ML-GW (G0W0@r²SCAN) predicts that Y3Na3Cs9BI24 (C2/c, No. 15) has a predicted band gap E_g of 4.8 eV.
ML-r²SCAN gives Ag6In2Mg4Sr3 (P-3m1, No. 164) a predicted band gap E_g of 0.0 eV.
ML-r²SCAN predicts that amorphous 65.1SiO2-20.5B2O3-14.5ZrO2 (mol%) (remark: a learned potential made the glass) has a static relative permittivity of 4.7.
ML-r²SCAN with hybrid band edges gives MgO/InGaP2 (remark: a learned potential made the glass; this method failed a lab check) an electron barrier from InGaP2 into MgO of 1.4 eV.
ML-r²SCAN+U gives Y9Ce4La3Cl16O16 (Pbca, No. 61) an average electron effective mass of 14 m_e.
ML-r²SCAN gives InPt8 (I4/mmm, No. 139) a B_0 of 250 GPa.
ML-r²SCAN gives V3ScSr2O11 (P2_1/c, No. 14) a hole effective mass m_h* of 9 m_e.
ML-HSE06 predicts that AgIn(SO4)2 (C2/m) (remark: without LO-TO splitting) has an ω_max(Γ) of 1297 cm⁻¹.
ML-r²SCAN+rVV10 with HSE06 band edges gives Pm-3m SrMg(111) on Pa-3 SrN2O6(111) (remark: this method failed a lab check) a φ_Bn of 0.7 eV.
ML-r²SCAN predicts that W2Y3Li3O12 (Ia-3d, No. 230) has a static dielectric constant of 19.
ML-r²SCAN+U+rVV10 gives Cr2CoGeO6 (R3, No. 146) a B_0 of 231 GPa.
ML-HSE06 predicts that NbTaAs2O8 (P-1, No. 2) has a predicted band gap E_g of 3.5 eV.
ML-r²SCAN+rVV10 with HSE06 band edges gives AcBr3(11-20) [P6_3/m]/LaBO3(100) [Pnma], fit 2 a hole barrier from AcBr3 into LaBO3 of 0.3 eV.
ML-HSE06+SOC predicts that In0.5625Al0.0625Ga0.375As/HgxZn1−xSe (x = 0.5625), coherently strained to (001)-oriented In0.525Ga0.475P (remark: this method failed a lab check) has a hole barrier from In0.5625Al0.0625Ga0.375As into Hg0.5625Zn0.4375Se of 0.4 eV.
ML-r²SCAN+rVV10 gives the Bi2OS2(001) [P4/nmm]/SrAgP(10-10) [P6_3/mmc] interface (remark: this method failed a lab check) a work per unit area to separate the interface into two free surfaces of 0.5 J/m².
ML-r²SCAN+rVV10 gives ordered Cd0.25Zn0.75Se (Pmn2_1, No. 31) an average electron effective mass of 0.13 m_e.
ML-r²SCAN predicts that the fluorine–nitrogen anti-site defect pair in Ti4F3N (P-62m, No. 189) (charge: 0) has a close anti-site pair energy of 2.1 eV.
ML-r²SCAN+rVV10 predicts that C2/m Sr2Ru3O10(100) on P63/mmc WS2(0001) (remark: this method failed a lab check) has a work per unit area to separate the interface into two free surfaces of 0.4 J/m².
ML-r²SCAN with HSE06 band edges predicts that Mg2La on InP(110) (remark: this method failed a lab check) has a φ_Bn of 0.1 eV.
ML-r²SCAN+rVV10 with HSE06 band edges gives single-layer GaTe in contact with Zr(10-10) (remark: this method failed a lab check) a φ_Bn of 1.2 eV.
ML-HSE06 gives the point defect Si_i in Ga2SiS (I-42d, No. 122) (remark: further charges may be stable) a (0/+1) level relative to the valence band maximum of 1.0 eV.
ML-r²SCAN predicts that amorphous Fe69Si7B24 (remark: a learned potential made the glass) has an E_form of 0.0 eV atom⁻¹.
ML-DD-RSH-CAM gives the point defect Va_O in MnSeO4·5H2O (P-1, No. 2) (remark: further charges may be stable) a (0/+1) level relative to the valence band maximum of 2.7 eV.
ML-r²SCAN gives Pd4Te (P-421c) an average linear thermal expansivity at room temperature of 15 ×10⁻⁶ K⁻¹.